Task: estimate the ML-HSE06 result for Na2HfZrCu4Cl16 (P-1).
Answer: predicted band-gap energy 1.24 eV

Task: estimate the ML-HSE06 result for CaLaGa3OS6 (Cmm2).
Answer: predicted band-gap energy 3.55 eV

Task: estimate the ML-HSE06 result for HfTi4N2 (#63).
Answer: predicted band-gap energy 0.00 eV

Task: estimate the ML-GW (G0W0 from r2SCAN) result for Au2SrGeS4 (#50).
Answer: predicted band-gap energy 2.60 eV